Predictions of a model fitted to DFT (not simulated directly):

ML-r2SCAN run on AgOHF (P212121, no. 19), (0 1 0)-oriented surface, from the bulk band edges finished: ionization potential = 6.5 eV
ML-r²SCAN+rVV10 run on K2ThCl6 (potassium thorium chloride) (P-3m1, no. 164), (0001)-oriented surface, from the bulk band edges finished: ionization potential = 7.5 eV
ML-HSE06 run on CoGa2Se4 (cobalt gallium selenide) (I-4, no. 82), (0 0 1)-oriented surface, from the bulk band edges finished: ionization potential = 6.4 eV
ML-r²SCAN+rVV10 run on HfAs2S2 (R-3m), (0001) surface, from the bulk band edges finished: ionization potential = 5.6 eV
ML-HSE06 run on strontium metaphosphate (SrP2O6) (P-31m, no. 162), (10-11)-oriented surface, from the bulk band edges finished: ionization potential = 8.9 eV
ML-r²SCAN+rVV10 run on LaBi7Te12 (lanthanum bismuth telluride) (Pmna, no. 53), (1 0 1)-oriented surface, from the bulk band edges finished: ionization potential = 5.1 eV
ML-HSE06 run on LiB6O9F (Pna21, no. 33), (1 2 0)-oriented surface, from the bulk band edges finished: ionization potential = 9.9 eV
ML-r2SCAN run on Cu2Pb6SrSe2S6 (P1, no. 1), (0 0 1)-oriented surface, from the bulk band edges finished: ionization potential = 4.4 eV